| Crystal | Symmetry | Functional | Elastic constant (C12) [GPa] |
|---|---|---|---|
| hexagonal V<sub>4</sub>BiC<sub>2</sub>Se | P-6m2, No. 187 | ML-r2SCAN meta-GGA | 86 |
| rhombohedral Sr<sub>7</sub>Al<sub>10</sub> | R-3m, No. 166 | ML-r2SCAN meta-GGA | 19 |
| orthorhombic RuCuTi<sub>6</sub> | Cmmm, No. 65 | ML-r2SCAN meta-GGA | 102 |
| monoclinic NiCoVO<sub>5</sub> | C2/c, No. 15 | ML-r2SCAN meta-GGA | 99 |
| tetragonal ZrCo<sub>2</sub>B<sub>2</sub> | I4/mmm, No. 139 | ML-r2SCAN meta-GGA | 169 |
| tetragonal Ti<sub>3</sub>Ru<sub>4</sub>Zn | P4/mmm, No. 123 | ML-r2SCAN meta-GGA | 142 |
| triclinic C<sub>22</sub>H<sub>42</sub>Sn<sub>2</sub> | P-1, No. 2 | ML-r2SCAN+rVV10 | 6 |
| tetragonal Sc<sub>2</sub>Pt<sub>4</sub>GaAl | P4/mmm, No. 123 | ML-r2SCAN meta-GGA | 136 |
| orthorhombic UNi<sub>21</sub>SbMo<sub>7</sub>P<sub>35</sub> | Fmm2, No. 42 | ML-r2SCAN+rVV10 | 109 |
| monoclinic C<sub>8</sub>H<sub>4</sub>O<sub>6</sub>U | C2/c, No. 15 | ML-r2SCAN+rVV10 | 17 |
| rhombohedral CaCo<sub>9</sub>B<sub>6</sub>Ir<sub>3</sub> | R-3m, No. 166 | ML-r2SCAN meta-GGA | 161 |
| triclinic CoCr<sub>3</sub>Sb<sub>6</sub>Te<sub>2</sub>Se<sub>24</sub> | P1, No. 1 | ML-r2SCAN+U | 15 |
| rhombohedral Ba<sub>2</sub>NiPd | R3m, No. 160 | ML-r2SCAN meta-GGA | 26 |
| Ti4RuO8 | C2/m | ML-r2SCAN meta-GGA | 127 |
| tetragonal HoRh<sub>2</sub>B<sub>2</sub>N | I4/mmm, No. 139 | ML-r2SCAN meta-GGA | 199 |
| tetragonal HfPt<sub>8</sub> | I4/mmm, No. 139 | ML-r2SCAN meta-GGA | 167 |
| rhombohedral Sr<sub>2</sub>CuRh<sub>3</sub> | R-3m, No. 166 | ML-r2SCAN meta-GGA | 84 |
| rhombohedral NiPtCr<sub>2</sub>O<sub>6</sub> | R3, No. 146 | ML-r2SCAN+U | 169 |
| MgAl4Zn3Fe16 | P2/m | ML-r2SCAN meta-GGA | 103 |
| rhombohedral BiInSnGeTe<sub>6</sub> | R3, No. 146 | ML-r2SCAN+rVV10 | 20 |
| triclinic Y<sub>8</sub>Sc<sub>3</sub>Ga<sub>3</sub>CuPd | P1, No. 1 | ML-r2SCAN meta-GGA | 43 |
| La2CaCu2Al7 | R-3m | ML-r2SCAN meta-GGA | 39 |
| C8Li4MnO4 | P2/c | ML-r2SCAN+rVV10 | 40 |
| tetragonal TiAgZn<sub>2</sub> | P4/mmm, No. 123 | ML-r2SCAN meta-GGA | 60 |